These calculated values have been blurred a little, so none is exact

[approximate HSE06] α-Al2O3, C on O's site next to a vacancy of O (remark: C_O–v_O(+6) can rearrange into a lower defect; the host may rearrange around C_O–v_O(+6); C_O–v_O(+6) may not be converged; C_O–v_O(+5) can rearrange into a lower defect; C_O–v_O(+5) may not be converged): +6/+5 level, VBM-referenced = 1.19 eV